Surrogate-model predictions

Formula & System & Functional & Binding energy (positive if they attract) (Lu_Hf(-1) + N_i(+3) → Lu_Hf–N_i(+2)) [eV] \\
\hline
monoclinic HfO2 & Lu_Hf–N_i center & ML-predicted HSE06 & 1.11 \\